Task: estimate the ML-r²SCAN result for YbGa2Cu9 (#194).
Answer: lowest bulk plasmon energy 12.4 eV